Surrogate-model predictions

## tetragonal NbPd$_3$(112)/orthorhombic IrGe(001) junction
surrogate r2SCAN+rVV10 results
work of separation: 3.4 J/m²

## tetragonal CoGa$_3$(111)/hexagonal NbB$_2$(10-11) junction
surrogate r2SCAN+rVV10 results
work of separation: 2.2 J/m²

## fcc Pb(110)/cubic Ti$_2$C(110) junction
surrogate r2SCAN+rVV10 results
work of separation: 2.8 J/m²

## P63/mmc NiAs(10-10) on Cmcm CaTi2O4(001)
surrogate r2SCAN+rVV10 results
work of separation: 1.8 J/m²

## chalcopyrite AgAlTe$_2$(110)/tetragonal Ba$_2$PbO$_4$(110) junction
surrogate r2SCAN+rVV10 results
work of separation: 1.2 J/m²

## Sr(001)/Ti$_5$Si$_3$(10−10) interface
surrogate r2SCAN+rVV10 results
remark: this method has passed no lab check, and failed one on pairs that react
work of separation: 1.7 J/m²

## C2/m BiSe2(100) on Pnma SrZrO3(010)
surrogate r2SCAN+rVV10 results
work of separation: 0.8 J/m²

## rutile IrO$_2$(100)/tetragonal NbP(101) junction
surrogate r2SCAN+rVV10 results
work of separation: 3.7 J/m²

## P6/mmm NbB2(0001) on Cmcm TaB(010)
surrogate r2SCAN+rVV10 results
work of separation: 6 J/m²

## rhombohedral HgIn(01-12)/β-W(110) junction
surrogate r2SCAN+rVV10 results
work of separation: 2.9 J/m²

## C2/m As2Te3(100) on P4/nmm LaOCl(001)
surrogate r2SCAN+rVV10 results
work of separation: 0.2 J/m²

## Pnma Sr2Ge(001) on P21/c Sr2B2O5(001)
surrogate r2SCAN+rVV10 results
work of separation: 0.9 J/m²

## wurtz-stannite Cu$_2$CdSiSe$_4$(010)/wurtz-stannite Cu$_2$HgSiSe$_4$(010) junction
surrogate r2SCAN+rVV10 results
work of separation: 0.5 J/m²

## CsCl-type TbZn(100)/cubic Ba$_2$MgWO$_6$(100) junction
surrogate r2SCAN+rVV10 results
remark: this method failed a lab check: work of separation
work of separation: 2.6 J/m²

## hexagonal Hf$_5$Ge$_3$(10-10)/cubic TiIr$_3$(100) junction
surrogate r2SCAN+rVV10 results
work of separation: 5.7 J/m²

## tetragonal Ta$_3$B$_2$(110)/tetragonal SrHBr(001) junction
surrogate r2SCAN+rVV10 results
remark: this method failed a lab check: work of separation
work of separation: 0.6 J/m²

## hexagonal Ti$_2$AlC(0001)/trigonal Ti$_3$O(10-11) junction
surrogate r2SCAN+rVV10 results
work of separation: 3.7 J/m²

## orthorhombic Cu$_2$GeTe$_3$(101)/cubic Nb$_3$Sn(111) junction
surrogate r2SCAN+rVV10 results
work of separation: 3 J/m²

## Cmcm YGe(010) on Fm-3m KH(110)
surrogate r2SCAN+rVV10 results
remark: this method failed a lab check: work of separation
work of separation: 0.8 J/m²

## orthorhombic MgSiN$_2$(010)/cubic BeS(110) junction
surrogate r2SCAN+rVV10 results
work of separation: 0.9 J/m²

## P6/mmm MgB2(0001) on R-3c Ni3C(10-14)
surrogate r2SCAN+rVV10 results
work of separation: 4.6 J/m²

## tetragonal Pt$_3$Ge(101)/cubic Fe(111) junction
surrogate r2SCAN+rVV10 results
work of separation: 4 J/m²

## α-Pt$_2$Si(100)/tetragonal BaMoO$_4$(001) junction
surrogate r2SCAN+rVV10 results
remark: this method failed a lab check: work of separation
work of separation: 0.6 J/m²

## tetragonal Sr$_3$SiO$_5$(100)/tetragonal LiOH(001) junction
surrogate r2SCAN+rVV10 results
work of separation: 0.7 J/m²

## Ir(001)/TaSi$_2$(10−11) interface
surrogate r2SCAN+rVV10 results
remark: this method has passed no lab check, and failed one on pairs that react
work of separation: 5.2 J/m²

## cubic V$_3$Ge(111)/hexagonal perovskite Ba$_5$Ta$_4$O$_{15}$(0001) junction
surrogate r2SCAN+rVV10 results
remark: this method failed a lab check: work of separation
work of separation: 1.4 J/m²

## orthorhombic RuSb$_2$(110)/rhombohedral KPrS$_2$(10-14) junction
surrogate r2SCAN+rVV10 results
work of separation: 0.5 J/m²

## tetragonal Sn(101)/cubic YN(100) junction
surrogate r2SCAN+rVV10 results
remark: this method failed a lab check: work of separation
work of separation: 1.1 J/m²

## Pm-3m YPd3(100) on I41/amd Sn(110)
surrogate r2SCAN+rVV10 results
work of separation: 3 J/m²

## orthorhombic MgTi$_2$O$_5$(001)/wurtz-stannite Cu$_2$MgSiS$_4$(010) junction
surrogate r2SCAN+rVV10 results
work of separation: 0.5 J/m²

## tetragonal NbAs(001)/pyrochlore Gd$_2$Ti$_2$O$_7$(100) junction
surrogate r2SCAN+rVV10 results
remark: this method failed a lab check: work of separation
work of separation: 1.2 J/m²

## tetragonal TiAl$_3$(001)/cubic YH$_2$(110) junction
surrogate r2SCAN+rVV10 results
work of separation: 1.8 J/m²